These calculated values have been blurred a little, so none is exact

[approximate HSE06] 4H-SiC, Sc on Si's site next to interstitial F: pair binding energy (Sc_Si(0) + F_i(+1) → Sc_Si–F_i(+1)) = 1.44 eV